At the ML-DFT (r2SCAN) level, Sb6RuSi (Pm-3, No. 200) shows an imaginary part of the interband dielectric function at 1.5 eV of 23.7. According to ML-DFT (r2SCAN), Pd5NiAl6 (Cmmm, No. 65) has an imaginary part of the interband dielectric function at 1.5 eV of 1.20. At the ML-DFT (r2SCAN) level, YScPtAu (P4mm, No. 99) shows an imaginary part of the interband dielectric function at 1.5 eV of 7.8. At the ML-DFT (r2SCAN) level, Al4N3 (R-3m, No. 166) shows an imaginary part of the interband dielectric function at 1.5 eV of 3.16. According to ML-r2SCAN+rVV10, SrZn2SiNi2Ge (R-3m) has an imaginary part of the interband dielectric function at 1.5 eV of 14.8. At the ML-DFT (r2SCAN) level, BaMgTiSn3Te2Rh2 (Cmmm, No. 65) shows an imaginary part of the interband dielectric function at 1.5 eV of 17.2. At the ML-DFT (r2SCAN) level, Sr2Ge2InSi (P4mm) shows an imaginary part of the interband dielectric function at 1.5 eV of 15.9. According to ML-DFT (r2SCAN), Zn2MnCo3Mg2 (P-6m2, No. 187) has an imaginary part of the interband dielectric function at 1.5 eV of 23.6. According to ML-DFT (r2SCAN), Zr5TaC6 (C2/c, No. 15) has an imaginary part of the interband dielectric function at 1.5 eV of 10.8. According to ML-DFT (r2SCAN), LaRu2Si (Cmcm, No. 63) has an imaginary part of the interband dielectric function at 1.5 eV of 26.9. According to ML-DFT (r2SCAN), VPb (Pm-3m) has an imaginary part of the interband dielectric function at 1.5 eV of 22.0. At the ML-r2SCAN+rVV10 level, SrCa2ScSe4 (P2/m, No. 10) shows an imaginary part of the interband dielectric function at 1.5 eV of 0.95. At the ML-DFT (r2SCAN) level, Sc4InAu3 (R-3m) shows an imaginary part of the interband dielectric function at 1.5 eV of 10.5. According to ML-DFT (r2SCAN), NiIr4Ga3 (I4/mmm, No. 139) has an imaginary part of the interband dielectric function at 1.5 eV of 24.5. At the ML-DFT (r2SCAN) level, Ba3GeO (Pm-3m, No. 221) shows an imaginary part of the interband dielectric function at 1.5 eV of 10.8. According to ML-DFT (r2SCAN), MgRh5As (P4/mmm, No. 123) has an imaginary part of the interband dielectric function at 1.5 eV of 30.7. At the ML-DFT (r2SCAN) level, Ca2YSc (P4mm, No. 99) shows an imaginary part of the interband dielectric function at 1.5 eV of 19.2. At the ML-DFT (r2SCAN) level, NbBi2S4 (Fd-3m, No. 227) shows an imaginary part of the interband dielectric function at 1.5 eV of 4.43. At the ML-DFT (r2SCAN) level, ZrSc6Al3GaIr (R3m, No. 160) shows an imaginary part of the interband dielectric function at 1.5 eV of 26.5. According to ML-DFT (r2SCAN), Hf4In2BN (P-3m1, No. 164) has an imaginary part of the interband dielectric function at 1.5 eV of 22.2. At the ML-DFT (r2SCAN) level, Sc6Rh5Au (Cmmm, No. 65) shows an imaginary part of the interband dielectric function at 1.5 eV of 13.0. At the ML-r2SCAN+rVV10 level, ScHf2Te6 (C2/m, No. 12) shows an imaginary part of the interband dielectric function at 1.5 eV of 10.8. According to ML-DFT (r2SCAN), SmAuBi2 (Pnma, No. 62) has an imaginary part of the interband dielectric function at 1.5 eV of 30.6. According to ML-DFT (r2SCAN), MoMn3Ni12 (P4/mmm, No. 123) has an imaginary part of the interband dielectric function at 1.5 eV of 42.4. At the ML-DFT (r2SCAN) level, LaMgPtAg (Amm2, No. 38) shows an imaginary part of the interband dielectric function at 1.5 eV of 18.2. At the ML-DFT (r2SCAN) level, ScPd4CuSn2 (R-3m) shows an imaginary part of the interband dielectric function at 1.5 eV of 12.1. According to ML-DFT (r2SCAN), Rh4AgInGa2 (P4/mmm, No. 123) has an imaginary part of the interband dielectric function at 1.5 eV of 21.0. At the ML-DFT (r2SCAN) level, La2Ir3PdSn4 (P-4m2, No. 115) shows an imaginary part of the interband dielectric function at 1.5 eV of 17.3. At the ML-DFT (r2SCAN) level, Mg5PtGa6 (Immm) shows an imaginary part of the interband dielectric function at 1.5 eV of 24.1. According to ML-DFT (r2SCAN), La5Pt4GaAl15 (I4mm) has an imaginary part of the interband dielectric function at 1.5 eV of 27.2. At the ML-DFT (r2SCAN) level, MgIr3Sn2 (C2/m) shows an imaginary part of the interband dielectric function at 1.5 eV of 20.8. At the ML-DFT (r2SCAN) level, Hf4Rh5Fe (C2/m, No. 12) shows an imaginary part of the interband dielectric function at 1.5 eV of 27.1.